Learned estimates of DFT results for possibly hypothetical materials (not first-principles results).

When the Pd8As2Si (310) surface (space group C2/m, #12) is calculated with ML-RPBE, the RPBE ΔE_ads(*H) is -0.25 eV.
We ran ML-r²SCAN on the BiInSe (001) surface (space group Pnma, #62) and found that its E_ads(S) from r2SCAN is 0.09 eV.
We ran an ML model of the study of adsorption in HSE06 (starting from r2SCAN's structures) on the HfGeS4 (001) surface (space group C2/m, #12) and found that its HSE06-calculated fluorine adsorption energy ΔE_F is 1.42 eV.
When the (102) surface of Ho14Fe7Co3Pt14Rh (space group Pmn21) is calculated with ML-r²SCAN, the *CO adsorption energy ΔE from r2SCAN is -2.25 eV.